Estimated by a model fitted to DFT

Q: What does ML-predicted HSE06 give for a single In atom replacing Al next to Nb on the Al sublattice in wurtzite AlN (P63mc)?
A: The binding energy associated with In_Al(0) + Nb_Al(0) → In_Al–Nb_Al(0) is 0.11 eV.

Q: What does ML-predicted hybrid DFT (HSE06) give for a complex of a vanadium interstitial and a N substitutional in c-silicon?
A: The binding energy Eb (N_{Si}[−] + vanadium_{i}[+] -> (N_{Si}-vanadium_{i})[0], energy cost of separating the pair) is 2.27 eV.

Q: What does estimated HSE06 give for the 1NN complex of substitutional S on the C site with P occupying one Si site in beta-SiC?
A: The binding energy associated with P_Si(+1) + S_C(+2) + e⁻ → P_Si–S_C(+2) is -0.81 eV.

Task: estimate the ML-estimated HSE06 result for the nearest-neighbour configuration of an interstitial K atom and the O interstitial in alpha-quartz SiO2 (P3221).
Answer: energy released by the reaction K_i(+1) + O_i(-2) → K_i–O_i(-1) 3.01 eV

Q: What does surrogate HSE06 give for a single Na interstitial as a nearest neighbour of substitutional Nb on the B site in cubic BN?
A: The reaction energy gain for Nb_B(-1) + Na_i(+1) → Nb_B–Na_i(0) is 1.95 eV.

Q: What does ML-HSE06 give for Ag on Zn's site next to interstitial Cr in wurtzite ZnO?
A: The binding energy of the pair in charge state +3 is 0.92 eV.

Task: estimate the ML-predicted HSE06 result for Nb occupying one Al site as a nearest neighbour of Mn on the Al sublattice in theta-Al2O3.
Answer: binding energy (positive if they attract) (Mn_Al(-1) + Nb_Al(0) → Mn_Al–Nb_Al(-1)) 0.27 eV

Task: estimate the surrogate HSE06 result for one Ta atom in place of a host B atom with one Fe atom in place of a host B atom as its nearest neighbour in cubic BAs (F-43m).
Answer: stabilization energy of the pair in Fe_B(-1) + Ta_B(+1) → Fe_B–Ta_B(0) 0.69 eV

Task: estimate the ML-HSE06 result for an Al atom occupying a C site paired with Ti substituting for C in diamond.
Answer: charge-conserving binding energy for Al_C(-1) + Ti_C(0) → Al_C–Ti_C(-1) -1.38 eV

Q: What does ML-HSE06 give for an Ag_Ce substitution paired with a Ga atom occupying an O site in ceria (CeO2) (Fm-3m)?
A: The binding energy with pair and constituents neutral is 6.14 eV.

Task: estimate the surrogate HSE06 result for the F_Ge-O_i complex in alpha-Ge.
Answer: complex binding energy, F_Ge(+2) + O_i(0) → F_Ge–O_i(+2) 0.97 eV

Q: What does estimated HSE06 give for C on N's site next to Zr on Si's site in β-Si3N4 (P63/m)?
A: The equilibrium binding energy at mid-gap is -0.25 eV.

Task: estimate the surrogate HSE06 result for the Fe_W substitutional defect in the first coordination shell of Na occupying one W site in 2H-WS2 (P63/mmc).
Answer: charge-conserving binding energy for Fe_W(0) + Na_W(-1) + h⁺ → Fe_W–Na_W(0) 0.65 eV

Task: estimate the ML-predicted HSE06 result for Cu on Hf's site next to P on Si's site in hafnon (HfSiO4).
Answer: complex binding energy, Cu_Hf(-3) + P_Si(-1) → Cu_Hf–P_Si(-4) -0.03 eV

Task: estimate the estimated HSE06 result for the nearest-neighbour configuration of an interstitial Li atom and a single Sr atom replacing Ga in wurtzite GaN.
Answer: energy lowering upon pairing, Sr_Ga(-1) + Li_i(+1) → Sr_Ga–Li_i(0) 0.66 eV

Task: estimate the ML-HSE06 result for Cu on Hf's site next to Y on Hf's site in HfO2 (Pca21).
Answer: binding energy for E_F pinned at the conduction band's bottom -0.26 eV

Q: What does ML-HSE06 give for Be at a Zr site paired with La in place of one Zr atom in monoclinic ZrO2 (P21/c)?
A: The binding energy evaluated at the host's own trapped hole's level is 1.27 eV.

Q: What does estimated HSE06 give for a nearest-neighbor pair of the Ge vacancy and La at a Ge site in hexagonal GeO2?
A: The reaction energy gain for La_Ge(0) + v_Ge(0) → La_Ge–v_Ge(0) is 3.35 eV.

Q: What does ML-HSE06 give for a chromium atom at an interstitial site beside beryllium on the lanthanum site in rhombohedral LaAlO3?
A: The charge-conserving binding energy for Be_La(0) + Cr_i(+4) → Be_La–Cr_i(+4) is 1.94 eV.

Q: What does ML-HSE06 give for one S atom in place of a host O atom directly beside K at a site normally held by Be in wurtzite BeO?
A: The pair binding energy for a Fermi level at mid-gap is 0.68 eV.

Task: estimate the estimated HSE06 result for a complex of Zn on the In sublattice and a single Ag atom replacing In at nearest-neighbour separation in bixbyite In2O3.
Answer: binding energy of the pair in charge state -1 0.54 eV

Task: estimate the ML-HSE06 result for a complex of the Sc_Al substitutional defect and As on the Al sublattice at nearest-neighbour separation in zinc-blende AlAs.
Answer: pair binding energy at total charge 0 0.15 eV

Q: What does ML-HSE06 give for the Mn_i-N_i pair in beta-Ga2O3 (C2/m)?
A: The binding energy (positive if they attract) (Mn_i(+2) + N_i(+2) → Mn_i–N_i(+4)) is -0.85 eV.

Q: What does ML-predicted HSE06 give for the Si_La substitutional defect next to a single Al atom replacing La in hexagonal La2O3?
A: The binding energy for all-neutral constituents is 0.21 eV.